formula  symmetry  system  theory  solution energy E$_{sol}$ (elemental solute reference) [eV]
Ti  P63/mmc  dilute Si solute  ML-DFT (r2SCAN)  -1.37
As  R-3m  Ge at infinite dilution  ML-r2SCAN+rVV10  0.17
In  I4/mmm  Re at infinite dilution  ML-DFT (r2SCAN)  2.61
Zr  P6$_{3}$/mmc  Bi at infinite dilution  ML-DFT (r2SCAN)  -0.94
face-centered cubic Rh  -  Ta at infinite dilution  ML-DFT (r2SCAN)  -2.29
beta-Th  -  Sc at infinite dilution  ML-DFT (r2SCAN)  0.21
C  P63/mmc  dilute Te solute  ML-r2SCAN+rVV10  7.35
Ga  R-3m  Ru at infinite dilution  ML-r2SCAN+rVV10  -0.04
Sn  I4$_{1}$/amd  Zn at infinite dilution  ML-DFT (r2SCAN)  0.35
Mn  I-43m  Ag at infinite dilution  ML-DFT (r2SCAN)  0.33
fcc Al  -  Nb at infinite dilution  ML-DFT (r2SCAN)  -1.10
fcc Li  -  Co at infinite dilution  ML-DFT (r2SCAN)  0.89
Bi  R-3m  S at infinite dilution  ML-r2SCAN+rVV10  0.30
W  Fm-3m  dilute Ba solute  ML-DFT (r2SCAN)  7.41